A fitted model's guesses for possibly hypothetical materials (not simulated directly)

## magnesium mercury zinc sulfide (MgHg2ZnS4) (#121)
ML-r2SCAN+rVV10 results
elastic tensor component C44: 27 GPa

## Ti4NbGa3 (Imm2)
ML-DFT (r2SCAN) results
elastic tensor component C44: 66 GPa

## BaLa2O4 (Cmcm)
ML-DFT (r2SCAN) results
elastic tensor component C44: 26 GPa

## yttrium titanium molybdenum nitride (Y2Ti2Mo3N10) (#136)
ML-DFT (r2SCAN) results
elastic tensor component C44: 94 GPa